CoFeLu2O6 (space group #14) sample notes — ML-estimated band gap should be 1.4 eV.